# Properties predicted by machine learning for known or invented materials (not first-principles results)

ML-r2SCAN run on lithium scandium hafnium selenide (Li3Sc3HfSe8) (R-3m), (10-11) face finished: surface formation energy = 0.50 J m-2